Approximate values: calculated results with some random noise added.

The approximate HSE value of the E_b (positive means attraction) for (Cd_{Ga}-V_{Ga})⁰ formed from Cd_{Ga}⁻ + V_{Ga}⁰ + h⁺ for a Cd_{Ga}-V_{Ga} pair in zinc-blende gallium monophosphide (remark: Cd_Ga–v_Ga(0) can rearrange into a lower defect; the host may rearrange around Cd_Ga–v_Ga(0); Cd_Ga–v_Ga can rearrange into a lower defect; v_Ga can rearrange into a lower defect) is about 1.96 eV.
This section concerns a Hf_{Al}-H_{i} pair in theta-aluminum(III) oxide, whose E_b (positive means attraction) for (Hf_{Al}-H_{i})⁰ formed from Hf_{Al}⁺ + H_{i}⁻ in approximate r²SCAN is about 1.7 eV.
If approximate PBE0 is used for a F_{O}-La_{Hf} pair in ordered Hf0.5Zr0.5O2 (No. 7, ordered alloy phase) (remark: the host may rearrange around F_O–La_Hf(+2); the host may rearrange around La_Hf(+1)), the resulting E_b (positive means attraction) for (F_{O}-La_{Hf})²⁺ formed from F_{O}⁺ + La_{Hf}⁺ is about -0.10 eV.
The approximate HSE functional places the E_b (positive means attraction) for Fermi level at the valence band maximum for Ge on Si's site next to vanadium (V, which isn't a vacancy) on Si's site in 4H-SiC (P63mc) at about -0.05 eV.
In this work, the E_b (positive means attraction) for (In_{Ga}-Ga_{i})³⁺ formed from In_{Ga}⁰ + Ga_{i}³⁺ for In on Ga's site next to interstitial Ga in wurtzite GaN (P63mc) at the approximate r²SCAN level is 0.61 eV.
With the approximate HSE functional, the E_b (positive means attraction) for Fermi level at the valence band maximum for a N_{O}-H_{i} pair in cuprite red copper oxide works out to about 0.93 eV.
The E_b (positive means attraction) for Fermi level at the valence band maximum that approximate HSE assigns to Se on Si's site next to interstitial F in diamond cubic Si (Fd-3m) is about 0.2 eV.
Approximate HSE E_b (positive means attraction) for (Al_{Ga}-Sn_{Ga})⁺ formed from Al_{Ga}⁰ + Sn_{Ga}⁺ for an Al_{Ga}-Sn_{Ga} pair in wurtzite gallium mononitride: 0.15 eV.
With the approximate HSE functional, the E_b (positive means attraction) for Fermi level at the conduction band minimum for a C_{i}-O_{i} pair in diamond cubic elemental silicon works out to about 1.54 eV.
The E_b (positive means attraction) for (Ca_{Zr}-Hf_{Zr})⁰ formed from Ca_{Zr}⁰ + Hf_{Zr}⁰ for Ca on Zr's site next to Hf on Zr's site in monoclinic ZrO2 (P21/c) (remark: the host may rearrange around Ca_Zr–Hf_Zr(0); the host may rearrange around Ca_Zr(0)), according to approximate HSE, is 0.4 eV.
The value we adopt for the approximate r²SCAN E_b (positive means attraction) for (V_{B}-V_{N})²⁻ formed from V_{B}³⁻ + V_{N}⁺ of a V_{B}-V_{N} pair in cubic boron nitride (remark: v_B(-3) may not be converged; v_N can rearrange into a lower defect) is 3.9 eV.
Based on approximate HSE, the E_b (positive means attraction) for Fermi level at the conduction band minimum for a Li_{Zn}-Mg_{Zn} pair in wurtzite zinc monoxide (remark: Li_Zn probably holds its hole too weakly here) is estimated at -0.33 eV.
[approximate HSE] The E_b (positive means attraction) for (Sc_{Mg}-V_{Mg})⁰ formed from Sc_{Mg}⁺ + V_{Mg}⁻ for Sc on Mg's site next to a vacancy of Mg in MgO (Fm-3m) is about 1.0 eV.
Method: approximate HSE; property: E_b (positive means attraction) for (Sc_{Si}-C_{i})⁰ formed from Sc_{Si}⁻ + C_{i}⁺; structure: a Sc_{Si}-C_{i} pair in 4H-carborundum; value: 1.42 eV.
The value we adopt for the approximate HSE E_b (positive means attraction) for (Mo_{In}-Sn_{In})³⁺ formed from Mo_{In}²⁺ + Sn_{In}⁺ of a Mo_{In}-Sn_{In} pair in cubic diindium trioxide is about -0.55 eV.
Our approximate HSE estimate of the E_b (positive means attraction) for Fermi level at the conduction band minimum for Ga on In's site next to N on O's site in bixbyite In2O3 (Ia-3) is 0.3 eV.
